Estimated by a model fitted to DFT

{"formula": "Pd (001)–FeSi-structured CoSi (110) interface", "xc": "ML-estimated r2SCAN+rVV10", "remark": "this method has passed no lab check, and failed one on pairs that react", "work of separation [J/m²]": 3.9}
{"formula": "TbZn (100) [Pm-3m]/NbAu2 (11-20) [P6/mmm] interface", "xc": "ML-estimated r2SCAN+rVV10", "work of separation [J/m²]": 3.5}
{"formula": "P-3m1 Sc2C(0001) on Fm-3m ZrC(100)", "xc": "ML-estimated r2SCAN+rVV10", "work of separation [J/m²]": 2.6}
{"formula": "Hf (0001)–BaO-terminated cubic perovskite-structured BaZrO3 (001) interface", "xc": "ML-estimated r2SCAN+rVV10", "remark": "this method failed a lab check: a work of adhesion's change between two substrates", "work of separation [J/m²]": 1.2}
{"formula": "Fm-3m TiC(100) on C2/m Zn2V2O7(021)", "xc": "ML-estimated r2SCAN+rVV10", "remark": "this method failed a lab check: work of separation", "work of separation [J/m²]": 0.7}
{"formula": "Ta5Si3 (110) [I4/mcm]/ZrPtGe (001) [Pnma] interface", "xc": "ML-estimated r2SCAN+rVV10", "work of separation [J/m²]": 4.4}
{"formula": "NbFeSb (100) [F-43m]/Ba2CaWO6 (110) [I4/m] interface", "xc": "ML-estimated r2SCAN+rVV10", "work of separation [J/m²]": 1.9}
{"formula": "RuAl (110)–C40-structured TaSi2 (11−21) interface", "xc": "ML-estimated r2SCAN+rVV10", "remark": "this method has passed no lab check, and failed one on pairs that react", "work of separation [J/m²]": 4}
{"formula": "Sr3SnO (100) [Pm-3m]/V3Si (100) [Pm-3n] interface", "xc": "ML-estimated r2SCAN+rVV10", "work of separation [J/m²]": 1.9}
{"formula": "Mo3Te4 (01-12) [R-3]/TiCoSb (110) [F-43m] interface", "xc": "ML-estimated r2SCAN+rVV10", "remark": "this method failed a lab check: work of separation", "work of separation [J/m²]": 1.3}
{"formula": "CaCd2P2 (10-11) [P-3m1]/BaAgP (0001) [P63/mmc] interface", "xc": "ML-estimated r2SCAN+rVV10", "work of separation [J/m²]": 0.8}
{"formula": "CoSi (100) [P213]/Ti5Al2C3 (0001) [R-3m] interface", "xc": "ML-estimated r2SCAN+rVV10", "work of separation [J/m²]": 4.5}
{"formula": "Si (110) [Fd-3m]/RbDyO2 (0001) [R-3m] interface", "xc": "ML-estimated r2SCAN+rVV10", "work of separation [J/m²]": 0.3}
{"formula": "MnSb (10-10) [P63/mmc]/LiBr (100) [Fm-3m] interface", "xc": "ML-estimated r2SCAN+rVV10", "remark": "this method failed a lab check: work of separation", "work of separation [J/m²]": 0.2}
{"formula": "Ni (100) [Fm-3m]/Co (10-11) [P63/mmc] interface", "xc": "ML-estimated r2SCAN+rVV10", "work of separation [J/m²]": 4.6}